Neural-network predictions for known or invented materials (not first-principles results)

compound, symmetry, system, theory, remark, result
BaMg2P2(10-11)/monoclinic Al2O3(100) interface, -, -, ML-r2SCAN+rVV10 with HSE06 band edges, -, band offset VBM(BaMg2P2) − VBM(Al2O3) 3.80 eV
Cd2ZnSe3, Imm2, Al on Zn's site, ML-hybrid DFT (HSE06), further charges may be stable, ε(+1/0) − Ev 1.70 eV
TaPt, P4/mmm, (101) surface, ML-RPBE, -, H adsorption energy (RPBE) -0.57 eV
monolayer SnS in contact with NbS2, -, -, ML-r2SCAN+rVV10, -, energy per unit area to separate the interface into unrelaxed slabs 0.49 J/m²
Br solute in Cu at 800 K, -, -, ML-DFT (r2SCAN), -, free energy of grain boundary segregation -1.10 eV
MgCd3Se4, P-43m, F(Se), ML-r2SCAN+rVV10 with HSE06 band edges, further charges may be stable, ε(0/-1) − Ev 1.83 eV
Zn5AlN4(102) surface, I2_12_12_1, -, an ML model of the study of adsorption in HSE06 (starting from r2SCAN's structures), -, oxygen adsorption energy calculated with the HSE06 hybrid functional 0.33 eV
amorphous As31Ga12Te57, -, -, ML-r2SCAN+D3, a learned potential made the glass, energy of formation 0.00 eV/atom
LuPt2Tl, P1, (10-1) surface, ML-DFT (r2SCAN), -, E_vac − EF 3.90 eV
In(101)/Ca-ended orthorhombic perovskite-structured CaTiO3(010) interface, -, -, ML-r2SCAN+rVV10 with HSE06 band edges, -, n-SBH 0.70 eV
TiO2(100) (P4_2/mnm)/ZnAs(001) interface, -, -, ML-r2SCAN+rVV10, this method failed a lab check, interface separation energy 0.52 J/m²
lanthanum formate, R3m, -, ML-DFT (r2SCAN), -, ε_inf 2.88
(BrO)(PF6), Pa-3, -, ML-r2SCAN+rVV10, -, formation energy -2.00 eV/atom
Ta6GePdO18, P312, -, ML-hybrid DFT (HSE06), -, predicted energy band gap 3.19 eV
VMn4Ge(001) surface, C2/m, -, ML-DFT (r2SCAN), -, specific surface energy 1.54 J/m²
AlAsSe, Pnma, -, ML-r2SCAN+rVV10, -, bulk modulus 27.3 GPa
Cu3Au(111) on AlF3(11−20) (rhombohedral trifluoride structure), -, -, ML-r2SCAN+rVV10 with HSE06 band edges, -, n-SBH 1.83 eV
Ca4PdCu3, Pmm2, -, ML-DFT (r2SCAN), -, formation energy -0.26 eV/atom
CdGaSbO5, C2/c, (11-1) surface, an ML model of the study of adsorption in HSE06 (starting from r2SCAN's structures), -, nitrogen adsorption energy calculated with the HSE06 hybrid functional 2.77 eV
InGeF5, C2/m, -, ML-r2SCAN+rVV10, without LO-TO splitting, highest-frequency Γ mode without LO–TO splitting 582 cm-1
melt-quenched amorphous 42.9Al2O3-48.6SiO2-8.6HfO2 (mol%), -, -, ML-r2SCAN+rVV10, a learned potential made the glass, mass density ρm 3.25 g/cc
K2(OH)Cl(001) surface, P2_1/m, from the bulk band edges, ML-hybrid DFT (HSE06), -, ionisation energy 5.88 eV
V5Cr4Ru, P4/mmm, "V/Cr site exchange, charge: 0", ML-DFT (r2SCAN), -, energy required to interchange two atoms on nearby lattice sites 0.03 eV
Ag2InAlO4, P-3m1, Sn(In), ML-DD-RSH-CAM, further charges may be stable, ε(+1/0) − Ev 2.72 eV